Source of all values: a machine-learned model estimating the named method's output, not calculations or measurements. Some random noise has been added.

Within the estimated r2SCAN approximation, the solute segregation energy (energy with the dopant at its preferred interface site less that with it in the semiconductor) for tungsten at an interstitial site sitting between the Ta3Au film and the Si(110) surface (remark: an idealized interface) takes the value -3.74 eV.
The estimated HSE06 data give the trap binding energy (last interstitial only, all species neutral, positive if trapped) for a vacancy decorated with four Bi on adjacent substitutional sites in α-Ge after capturing an interstitial niobium atom as 0.97 eV.
Modelling Fe on Si's site next to interstitial Al in zinc-blende SiGe (F-43m, an ordered alloy) with estimated HSE06, one finds that the binding energy (positive if they attract) (between neutral defects) is about 3.0 eV.
With exchange and correlation described by estimated r2SCAN+rVV10, the relaxed work of separation for Ni(001) on corundum-structured Al2O3(11-20) with carbon at a coverage of 3/4 ML where the two meet (remark: this method failed a lab check: a work of adhesion's change between two substrates) is about 0.41 J/m2.
Note on interstitial Al next to interstitial S in zinc-blende SiGe (F-43m, an ordered alloy): Eb (> 0 is attractive) for neutral pair from neutral constituents with estimated HSE06 is 1.5 eV.
System: Bi on In's site next to N on As's site in CuAu-I ordered InGaAs2 (P-4m2, an ordered alloy); functional: estimated HSE06; Eb for neutral defects (positive means attraction): about 0.8 eV.
